Estimates, from a fitted model

# ML-estimated highest phonon frequency [cm⁻¹]; ML-estimated volume per atom [Å³]; ML-estimated thermal conductivity λ [W/(m K)]; ML-estimated heat of formation [eV per atom]; ML-estimated indentation hardness [GPa]
BeP2Ge = 600 17.40 56 -0.36 12
Li2CeSb2 = 310 25.1 2.58 -0.94 2.7
N2Se2OBr = 1400 21.0 1.46 0.16 1.1
Tm2InP2 = 300 22.9 13.3 -1.25 4.4
Sr3GeBr2O4 = 750 19.92 1.72 -2.75 3.1
ordered In0.25Al0.75BSe3 = 850 22.8 1.40 -0.61 3.3
Rb2NaTmBr6 = 200 34.5 0.62 -2.11 0.48
Cu0.03As1.88Ge0.06Te2.94 = 200 28.4 0.98 -0.05 1.3
BaPbS3 = 370 27.5 0.77 -1.14 1.4
V0.05Ta0.85Nb0.15S2 [P63/mmc] = 430 19.24 5.3 -1.19 4.7
Rb3Na6Re3RhF24 = 650 14.65 1.06 -2.65 2.0
La4N2STe2 = 510 26.4 1.89 -1.96 3.8
chromium(II,III) oxide = 660 9.74 11.8 -2.34 22
Te0.61Se0.39 = 190 30.2 1.59 -0.03 0.9
YWN3 = 960 14.26 7.4 -1.06 8
K2Si8O17 = 1200 12.93 2.84 -3.07 9
Ba2SrSO6 [Fm-3m] = 950 15.04 1.66 -2.75 4.8
Ca2NiO2Cl2 = 610 16.13 3.56 -2.49 3.6
Tl3Ag7P2S9 = 520 22.5 0.225 -0.29 1.0
Li0.95Na0.05H2N = 3200 8.40 3.18 -0.46 2.2
Mg0.994Cr0.71Al0.003O5.291 [Fd-3m] = 1100 14.78 3.84 -1.49 4.0
Y2MnZnO6 = 660 11.14 2.48 -2.94 10
Na5CeSb3 = 210 29.2 1.21 -0.71 1.9
Zn0.8Mn0.2AlAsSe = 390 22.6 3.80 -0.73 3.8
NaB2Pt = 1100 13.08 23.8 -0.31 10
Ho5Ga4 [P21/c] = 210 24.0 3.09 -0.66 3.6
Cs2PdNi2 = 310 31.9 6.8 0.03 1.5
VGeAs [P4/nmm] = 310 15.52 5.1 -0.36 5.1
Ce5Sn3I = 170 30.8 0.97 -0.97 2.4
LaAl3B4O12 = 1400 9.28 6.6 -3.19 14
Ti0.7803Hf0.0867Fe1.463Sb = 310 15.73 6.4 -0.40 6.3
ordered CuSe0.5S1.5 = 420 17.41 11.9 -0.18 2.6